Approximate values: calculated results with some random noise added.

[approximate HSE06 hybrid DFT] The metastable transition level below conduction band (-3/-4) for the Mg–C complex (Mg_Hf–C_O) in HfO₂ (Pca2₁) is about 2.2 eV.
With exchange and correlation described by approximate HSE06 hybrid DFT, the metastable transition level below conduction band (-1/-2) for the N–Si complex (Nᵢ–Si_Hf) in baddeleyite-type HfO₂ is 0.63 eV.
Evaluating the segregation energy (from the interior of GaAs) for cadmium sitting on aluminum or gallium sites where the Al₀.₂₅Ga₀.₇₅As layer meets the underlying GaAs(001) (1.56 x 10^14 cm^-2) with approximate HSE06 hybrid DFT gives about 0.00 eV.
What does approximate HSE06+SOC give for the electron barrier from the first layer into the second of a Sn₀.₀₆₂₅Si₀.₉₃₇₅/Ge₀.₇₅Si₀.₂₅ heterostructure, pseudomorphic on Si₀.₂₅Ge₀.₇₅(001)? 0.54 eV.
For a system consisting of the F–F complex (F_O–F_O) in monoclinic ZrO₂ (P2₁/c), the approximate r2SCAN meta-GGA lowest energy found relative to the nearest pair (charge +2, 4.03 Å apart) is -0.20 eV.
Using approximate HSE06+SOC, we find that the hole barrier from the first layer into the second for an Al₀.₅In₀.₅P/GaAs heterostructure, pseudomorphic on In₀.₀₆₂₅Ga₀.₉₃₇₅As(001) is about -0.65 eV.
[approximate HSE06 hybrid DFT] The transition level below conduction band (-1/-2) for C on O's site next to Ti on Al's site in α-Al2O3 (R-3c) is about 1.5 eV.
With approximate r2SCAN meta-GGA, the segregation energy (from the interior of Ge) for substitutional Mg on Ge or Si sites at the Ge/Si(001) interface (0.84 x 10^14 cm^-2) is 0.20 eV.
The approximate HSE06 hybrid DFT result for the metastable transition level below conduction band (+1/0) of O on N's site next to interstitial H in Si2N2O (Cmc21) is about 6.05 eV.
Going by approximate HSE06 hybrid DFT, the binding energy (positive if they attract) (between neutral defects) for the Pt–In complex (Pt_Si–In_Si) in diamond cubic Si (Fd3̄m) should be 1.6 eV.
